ML estimates for possibly hypothetical materials:

We ran ML-r2SCAN+rVV10 with HSE06 band edges on P-3m1 Ag2F(01-11) on I4/mcm Ba3SiO5(112) (remark: this method failed a lab check) and found that its hole barrier is 1.02 eV. We ran ML-r²SCAN on MgN2 [Pna21] (at 300 K) and found that its frequency below which heat is carried (50%) is 99 cm-1. When HgWF<sub>4</sub> [#31] is calculated with ML-r2SCAN shifted to the HSE06 gap, the birefringence at long wavelengths is 0.61. We ran ML-r²SCAN on YCu<sub>6</sub>Si<sub>2</sub> [#123] and found that its longitudinal sound speed is 5.52 km/s.